Machine-learning estimates for real and hypothetical materials

When In0.25Ga0.75As0.25P0.75/Al0.5625Ga0.4375As0.3125P0.6875 on GaP(001) is calculated with ML-HSE06 with spin–orbit coupling (remark: this method failed a lab check), the valence band discontinuity ΔE_v (positive if higher in In0.25Ga0.75As0.25P0.75) is 0.4 eV.
We ran ML-HSE06 with spin–orbit coupling on ZnS0.0625Te0.9375/AlSb on GaSb(001) (remark: this method failed a lab check) and found that its valence band discontinuity ΔE_v (positive if higher in ZnS0.0625Te0.9375) is -0.4 eV.
We ran ML-HSE06 with spin–orbit coupling on AlAs0.9375Sb0.0625/GaAs on InP(001) (remark: this method failed a lab check) and found that its valence band discontinuity ΔE_v (positive if higher in AlAs0.9375Sb0.0625) is -0.5 eV.
We ran ML-HSE06 with spin–orbit coupling on ZnS0.3125Se0.6875/In0.125Al0.875P on GaAs(001) (remark: this method failed a lab check) and found that its valence band discontinuity ΔE_v (positive if higher in ZnS0.3125Se0.6875) is -0.2 eV.
We ran ML-HSE06 with spin–orbit coupling on In0.375Ga0.625As0.8125Sb0.1875/CdS0.1875Se0.8125 on In0.3125Al0.25Ga0.4375As(110) (remark: this method failed a lab check) and found that its valence band discontinuity ΔE_v (positive if higher in In0.375Ga0.625As0.8125Sb0.1875) is 1.1 eV.
We ran ML-HSE06 with spin–orbit coupling on GaAs0.3125Sb0.6875/CdS0.5625Se0.4375 on InP(001) (remark: this method failed a lab check) and found that its valence band discontinuity ΔE_v (positive if higher in GaAs0.3125Sb0.6875) is 1.6 eV.
We ran ML-HSE06 with spin–orbit coupling on GaAs/CdS0.9375Te0.0625 on InP(001) (remark: this method failed a lab check) and found that its valence band discontinuity ΔE_v (positive if higher in GaAs) is 1.2 eV.
When Si/Si0.46875Ge0.4375Sn0.09375 on Si0.5Ge0.5(001) is calculated with ML-HSE06 with spin–orbit coupling (remark: this method failed a lab check), the valence band discontinuity ΔE_v (positive if higher in Si) is -0.5 eV.
We ran ML-HSE06 with spin–orbit coupling on GaAs0.4375P0.5625/AlAs0.8125Sb0.1875 on AlSb(001) (remark: this method failed a lab check) and found that its valence band discontinuity ΔE_v (positive if higher in GaAs0.4375P0.5625) is 0.3 eV.
We ran ML-HSE06 with spin–orbit coupling on In0.5Ga0.5As/In0.0625Ga0.9375P on Al0.1875Ga0.8125P(001) (remark: this method failed a lab check) and found that its valence band discontinuity ΔE_v (positive if higher in In0.5Ga0.5As) is 0.9 eV.
When Al0.8125Ga0.1875As/Al0.1875Ga0.8125As on GaAs0.25P0.75(001) is calculated with ML-HSE06 with spin–orbit coupling (remark: this method failed a lab check), the valence band discontinuity ΔE_v (positive if higher in Al0.8125Ga0.1875As) is -0.4 eV.
When In0.9375Al0.0625As0.875P0.125/GaSb on GaSb(110) is calculated with ML-HSE06 with spin–orbit coupling (remark: this method failed a lab check), the valence band discontinuity ΔE_v (positive if higher in In0.9375Al0.0625As0.875P0.125) is -0.6 eV.
We ran ML-HSE06 with spin–orbit coupling on GaAs0.625P0.375/GaAs on GaP(001) (remark: this method failed a lab check) and found that its valence band discontinuity ΔE_v (positive if higher in GaAs0.625P0.375) is -0.2 eV.
We ran ML-HSE06 with spin–orbit coupling on In0.625Ga0.375As0.75P0.25/In0.625Al0.375As0.4375Sb0.5625 on InAs(001) (remark: this method failed a lab check) and found that its valence band discontinuity ΔE_v (positive if higher in In0.625Ga0.375As0.75P0.25) is -0.2 eV.
When GaP/In0.25Ga0.75As0.3125P0.6875 on GaAs(110) is calculated with ML-HSE06 with spin–orbit coupling (remark: this method failed a lab check), the valence band discontinuity ΔE_v (positive if higher in GaP) is -0.1 eV.
We ran ML-HSE06 with spin–orbit coupling on Al0.625Ga0.375As/In0.125Al0.3125Ga0.5625As0.6875P0.3125 on GaAs(001) (remark: this method failed a lab check) and found that its valence band discontinuity ΔE_v (positive if higher in Al0.625Ga0.375As) is -0.1 eV.
We ran ML-HSE06 with spin–orbit coupling on GaSb/In0.875Al0.125P on InAs(001) (remark: this method failed a lab check) and found that its valence band discontinuity ΔE_v (positive if higher in GaSb) is 0.9 eV.
When In0.875Al0.125As0.75Sb0.25/In0.125Al0.75Ga0.125As on InP(001) is calculated with ML-HSE06 with spin–orbit coupling (remark: this method failed a lab check), the valence band discontinuity ΔE_v (positive if higher in In0.875Al0.125As0.75Sb0.25) is 0.7 eV.
When ZnS0.0625Se0.9375/Zn0.875Cd0.125Se on GaAs(110) is calculated with ML-HSE06 with spin–orbit coupling (remark: this method failed a lab check), the valence band discontinuity ΔE_v (positive if higher in ZnS0.0625Se0.9375) is -0.1 eV.
When GaAs0.5Sb0.5/Al0.875Ga0.125As0.8125P0.1875 on GaP(001) is calculated with ML-HSE06 with spin–orbit coupling (remark: this method failed a lab check), the valence band discontinuity ΔE_v (positive if higher in GaAs0.5Sb0.5) is 1.3 eV.
When Zn0.625Cd0.375S0.375Te0.625/In0.8125Ga0.1875As0.625P0.375 on InP(110) is calculated with ML-HSE06 with spin–orbit coupling (remark: this method failed a lab check), the valence band discontinuity ΔE_v (positive if higher in Zn0.625Cd0.375S0.375Te0.625) is -0.2 eV.
When InAs/ZnSe0.625Te0.375 on InAs0.9375P0.0625(001) is calculated with ML-HSE06 with spin–orbit coupling (remark: this method failed a lab check), the valence band discontinuity ΔE_v (positive if higher in InAs) is 0.3 eV.
We ran ML-HSE06 with spin–orbit coupling on In0.5Al0.0625Ga0.4375As/AlP on AlSb(001) (remark: this method failed a lab check) and found that its valence band discontinuity ΔE_v (positive if higher in In0.5Al0.0625Ga0.4375As) is 0.5 eV.
When GaAs/In0.625Al0.375As0.125P0.875 on GaAs(001) is calculated with ML-HSE06 with spin–orbit coupling (remark: this method failed a lab check), the valence band discontinuity ΔE_v (positive if higher in GaAs) is 0.5 eV.
When In0.3125Ga0.6875As/In0.25Al0.75As0.5625Sb0.4375 on GaSb(001) is calculated with ML-HSE06 with spin–orbit coupling (remark: this method failed a lab check), the valence band discontinuity ΔE_v (positive if higher in In0.3125Ga0.6875As) is 0.2 eV.
When ZnSe/GaAs0.75P0.25 on GaAs(001) is calculated with ML-HSE06 with spin–orbit coupling (remark: this method failed a lab check), the valence band discontinuity ΔE_v (positive if higher in ZnSe) is -0.8 eV.
We ran ML-HSE06 with spin–orbit coupling on In0.4375Ga0.5625As0.5625P0.4375/In0.5Al0.5As on InP(001) (remark: this method failed a lab check) and found that its valence band discontinuity ΔE_v (positive if higher in In0.4375Ga0.5625As0.5625P0.4375) is 0.2 eV.
We ran ML-HSE06 with spin–orbit coupling on GaSb/In0.9375Al0.0625P0.6875Sb0.3125 on GaSb(001) (remark: this method failed a lab check) and found that its valence band discontinuity ΔE_v (positive if higher in GaSb) is 0.5 eV.
We ran ML-HSE06 with spin–orbit coupling on In0.5Al0.5P/GaAs0.875P0.125 on Al0.5625Ga0.4375As(001) (remark: this method failed a lab check) and found that its valence band discontinuity ΔE_v (positive if higher in In0.5Al0.5P) is -0.7 eV.
When Ge/Si0.65625Ge0.34375 on Si0.90625Sn0.09375(001) is calculated with ML-HSE06 with spin–orbit coupling (remark: this method failed a lab check), the valence band discontinuity ΔE_v (positive if higher in Ge) is 0.6 eV.
We ran ML-HSE06 with spin–orbit coupling on AlAs/In0.8125Ga0.1875P on GaAs(001) (remark: this method failed a lab check) and found that its valence band discontinuity ΔE_v (positive if higher in AlAs) is -0.2 eV.
We ran ML-HSE06 with spin–orbit coupling on AlAs/In0.375Ga0.625As on InP(001) (remark: this method failed a lab check) and found that its valence band discontinuity ΔE_v (positive if higher in AlAs) is -0.4 eV.